Approximate values from a learned model for known or invented materials

monoclinic CsRbAgSb [P21/m, No. 11]; ML-r2SCAN meta-GGA; non-SOC r2SCAN band gap 1.40 eV